Surrogate-model predictions

Task: estimate the ML-predicted r2SCAN+rVV10 result for cubic zinc sulfide (100) on a cubic lead titanate (100) substrate.
Answer: work of separation 1.28 J/m²

Q: What does ML-predicted r2SCAN+rVV10 give for La<sub>4</sub>Ti<sub>3</sub>O<sub>12</sub>(01-12) on a potassium bromide (100) substrate?
A: The work of separation is 0.56 J/m².